We used a machine-learned model to estimate what the named method would give for every value below; these are not calculations or measurements. Some random noise has been added.

Q: What is the ML-estimated r2SCAN work of separation after relaxation for the Sn(100)/V-ended V2AlC(0001) (211 MAX structure) junction incorporating H at a coverage of 1.33 ML (remark: not checked against measurements)? A: about 0.0 J/m².
Property: interstitial trapping energy (energy before capture minus energy after, neutral charge states throughout); system: the complex formed when the vanadium interstitial joins a complex of one vacancy and three Al on adjoining lattice sites in Si (Fd-3m); ML-estimated HSE06 value: 2.22 eV.
The table lists the ML-estimated HSE06 neutral binding energy (referenced to the two isolated neutral defects, positive if pairing is favoured) for an empty Ce lattice site as a nearest neighbour of the C_O substitutional defect in fluorite CeO2 as about 3.4 eV.
When Tm on SiGe(001) with a substitutional Bi atom at the interface (remark: an idealized interface) is treated with ML-estimated r2SCAN, the solute segregation energy (energy with the dopant at its preferred interface site less that with it in the semiconductor) is about -1.37 eV.
The value we adopt for the ML-estimated r2SCAN bulk-to-interface transfer energy (dopant energy at the best interface site minus that in the semiconductor) of S on the Si sublattice at the amorphous Al2Hf2O7/Si(001) interface (remark: an idealized interface; a learned potential made the glass) is -1.5 eV.
ML-estimated r2SCAN puts the interfacial dopant segregation energy for the Se_Si substitutional defect at the buried interface of Mo-covered SiGe(001) (remark: an idealized interface) at -1.7 eV.
Next is the interface between Pt3Sn(111) and rhombohedral trifluoride-type AlF3(01-12) containing a sheet density of 4.2e14 N atoms per cm² (remark: not checked against measurements), where ML-estimated r2SCAN puts the relaxed work of separation (cost per unit area of detaching the film, with the impurity on the more favourable face) at 0.1 J/m2.
If ML-estimated r2SCAN+rVV10 is used for Ca(001) deposited over F at 0.38 monolayer coverage on rhenium diboride-type ReB2(11-20) (remark: this method has passed no lab check, and failed one on pairs that react), the resulting film-substrate work of separation (including relaxation, with the impurity remaining on the surface where it is more stable) is 2.90 J/m².
In ML-estimated r2SCAN+rVV10, the work of separation (relaxed, with the impurity staying on whichever surface gives the lower energy) associated with the Ni(001)/RuO2(110) (rutile structure) junction incorporating 0.15 ML of Ti (remark: this method has passed no lab check, and failed one on pairs that react) is 2.5 J/m2.
The short answer is that the ML-estimated HSE06 defect-defect binding energy for a pair of adjacent defects in β-Ga2O3 comprising B at a site normally held by Ga and an interstitial Pd atom (remark: all defects neutral) is 1.00 eV.
The entry for Ag(111) deposited over H at 6.2 atoms per nm² on pseudobrookite-type Ta3N5(011) (remark: this method failed its lab check) records the ML-estimated r2SCAN+rVV10 work of adhesion (energy per area to part the interface into relaxed surfaces, leaving the impurity where the energy is lower) as about 0.7 J/m².
This section concerns the C_Ge substitutional defect at the boundary between Ge(111) and a film of Gd3Si5 (remark: an idealized interface), whose segregation energy per dopant atom in ML-estimated r2SCAN is -0.6 eV.
